Ge2Ni6P (P-62m, No. 189) was studied in ML-DFT-r2SCAN, where its reflectance (633 nm) equals 60.3 %.
Sr2CuSb2 (Cmc21) was studied in ML-r2SCAN+rVV10, where its reflectance (633 nm) equals 23.7 %.
GeSn4Te3 (Cmmm, No. 65) was studied in ML-r2SCAN+rVV10, where its reflectance (633 nm) equals 76.9 %.
IrLiMnZr (F-43m, No. 216) was studied in ML-DFT-r2SCAN, where its reflectance (633 nm) equals 45.9 %.
Within ML-DFT-r2SCAN, Li2Sb (C2/m, No. 12) is found to have a reflectance (633 nm) of 35.2 %.
Au3Ba6Rh (P21/c, No. 14) was studied in ML-DFT-r2SCAN, where its reflectance (633 nm) equals 52.1 %.
Within ML-DFT-r2SCAN, Cu3Ga2La (P6/mmm, No. 191) is found to have a reflectance (633 nm) of 58.3 %.
Within ML-DFT-r2SCAN, Cu5GePd6 (Cmmm, No. 65) is found to have a reflectance (633 nm) of 63.8 %.
SnSr4Zn5 (P4/mmm, No. 123) was studied in ML-DFT-r2SCAN, where its reflectance (633 nm) equals 62.2 %.
Within ML-DFT-r2SCAN, BiSb3 (P2/m, No. 10) is found to have a reflectance (633 nm) of 73.0 %.
LiMn2Te3 (Immm, No. 71) was studied in ML-r2SCAN+rVV10, where its reflectance (633 nm) equals 23.8 %.
Within ML-DFT-r2SCAN, Al16In4La8Mn3Mo9 (R-3m, No. 166) is found to have a reflectance (633 nm) of 54.7 %.